Estimated by a model fitted to DFT

surrogate r2SCAN+rVV10 predicts that P63/mmc Ta3AlC2(0001) on P63/mmc Dy(10-10) has a work per unit area to separate the interface into two free surfaces of 3.27 J m⁻².
surrogate r2SCAN+rVV10 predicts that a film of bcc Ta(110) on fcc Rh(100) has a work per unit area to separate the interface into two free surfaces of 6.57 J m⁻².
surrogate r2SCAN+rVV10 gives a film of tetragonal TiSb₂(101) on orthorhombic SrBi₂Ta₂O₉(100) (remark: this method failed a lab check: work of separation) a work per unit area to separate the interface into two free surfaces of 1.6 J m⁻².
surrogate r2SCAN+rVV10 predicts that a film of trigonal HfTe₂(0001) on tetragonal TiAl(110) has a work per unit area to separate the interface into two free surfaces of 0.92 J m⁻².
surrogate r2SCAN+rVV10 gives a film of Sb(0001) on ZrC(110) (rock salt structure) (remark: this method has passed no lab check, and failed one on pairs that react) a reversible work per unit area to separate the interface into two free surfaces of 1.81 J m⁻².
surrogate r2SCAN+rVV10 gives Pm-3m TiRu(100) on P4132 Ta3Al2C(100) a work per unit area to separate the interface into two free surfaces of 5.4 J m⁻².
surrogate r2SCAN+rVV10 gives a film of fcc Ni(100) on D022 NbGa₃(001) a work per unit area to separate the interface into two free surfaces of 4.24 J m⁻².
surrogate r2SCAN+rVV10 predicts that a film of L12 NbIr₃(111) on hexagonal Ta₄AlC₃(0001) has a work per unit area to separate the interface into two free surfaces of 5.67 J m⁻².
surrogate r2SCAN+rVV10 predicts that a film of orthorhombic ZrGe₂(001) on tetragonal Hf₅Te₄(110) has a work per unit area to separate the interface into two free surfaces of 1.76 J m⁻².
surrogate r2SCAN+rVV10 gives a film of Bi(0001) on W₂B(101) (CuAl2 structure) (remark: this method has passed no lab check, and failed one on pairs that react) a reversible work per unit area to separate the interface into two free surfaces of 1.88 J m⁻².
surrogate r2SCAN+rVV10 predicts that I41/amd WB(001) on P-6m2 ZrTe(11-20) has a work per unit area to separate the interface into two free surfaces of 2.47 J m⁻².
surrogate r2SCAN+rVV10 predicts that a film of cubic CoSi₂(111) on cubic ZnS(110) (remark: this method failed a lab check: work of separation) has a work per unit area to separate the interface into two free surfaces of 0.82 J m⁻².